Surrogate-model predictions

Ti6O (0001) on Bi (0001) by ML-predicted r2SCAN+rVV10 -> interfacial work of separation 1.83 J m⁻²
Zr3Te (100) on Cu3TaSe4 (100) by ML-predicted r2SCAN+rVV10 (remark: this method failed a lab check: work of separation) -> interfacial work of separation 1.66 J m⁻²